- Ag2ZnSnTe2Se2 in #5, (100)-oriented surface: an ML model of the study of adsorption in HSE06+D4 (starting from r²SCAN's structures) adsorption energy of H by HSE06+D4 0.98 eV
- MnGa2S3O in Imm2: ML-r2SCAN electron effective mass 0.35 electron masses
- NaNbO3/PbSnO3 heterostructure, pseudomorphic on BiLuO3(001): an ML model of a dielectric-dependent hybrid with spin–orbit coupling (remark: this method failed a lab check) electron barrier from the first layer into the second 0.29 eV
- a-Co0.49Ni0.26Y0.18Si0.07: ML-r2SCAN (remark: a learned potential made the glass; the modulus is about 15% above a fully relaxed glass's) Young's modulus 103 GPa
- Ba4HfSn3O12 in #107: ML-r2SCAN electron effective mass 0.34 electron masses
- AgMnFeO4 in #12, (001)-oriented surface: ML-r2SCAN surface energy 0.74 J/m²
- TiAl3(101) [I4/mmm]/Gd2O3(110) [Ia-3]: ML-r²SCAN+rVV10 (remark: this method failed a lab check) work of separation 1.66 J/m²
- LiAlGeO4 in #62: ML-r2SCAN electronic permittivity 3.07
- Mg(HSO4)2 in #5: ML-r2SCAN (remark: without LO-TO splitting) highest zone-center phonon 3207 cm⁻¹
- melt-quenched amorphous silicon aluminum tantalum oxynitride (Si0.7Al0.16Ta0.14O0.63N0.907): ML-r²SCAN with HSE06's shift (remark: a learned potential made the glass; this method failed a lab check) predicted Tauc gap 3.78 eV
- PdPbBi in P213: ML-r2SCAN bulk modulus 73 GPa
- Ni3Hf on an Al2O3 substrate: ML-r2SCAN (remark: a learned potential made the glass; this method failed a lab check) effective work function 4.10 eV
- I-4 BAsO4(100) on I4/mmm SnF4(001): ML-r²SCAN+rVV10 (remark: this method failed a lab check) work of separation 0.39 J/m²
- amorphous Sr37Al34Hf16Si13 oxynitride with 50% N: ML-r²SCAN+rVV10 (remark: a learned potential made the glass) density 4.78 g/cm³
- Ti0.6Sc0.4O1.8/GaN: ML-r²SCAN with hybrid band edges (remark: a learned potential made the glass; this method failed a lab check) electron barrier 0.90 eV
- Lu2InSe in #63, neutral In monovacancy, In-rich: ML-r²SCAN+rVV10 formation energy 2.32 eV
- Al0.5Dy0.5O1.09N0.27/Ge7Sn: ML-r²SCAN with hybrid band edges (remark: a learned potential made the glass; this method failed a lab check; 4f levels left out) electron barrier 2.80 eV
- TaFeB in #62: ML-r²SCAN, quasi-harmonic to first order mean linear thermal expansion at 300 K by r2SCAN 5.6 10⁻⁶/K
- Zr5GeN3 in P63/mcm, (10-10) surface: ML-RPBE adsorption energy of Cl by RPBE -2.47 eV
- Eu4Pb2SeS3O2 in #5, temperature: 300: ML-r²SCAN+rVV10 mean lattice thermal conductivity with one isotope of each element at 300 K by the Boltzmann equation in r2SCAN 1.26 W/(m K)
- TiWIr6 in P4/mmm: ML-r2SCAN bulk modulus 348 GPa
- ZnGa2 in #139, neutral Ga monovacancy, Ga-rich: ML-r2SCAN formation energy 0.04 eV
- PtSb2 in #58, interstitial Sb (Sb_i) diffusion, path: the easiest: ML-r²SCAN on a learned potential's paths migration barrier 0.61 eV
- TiV2Sb in #131: ML-r2SCAN predicted band gap 0.00 eV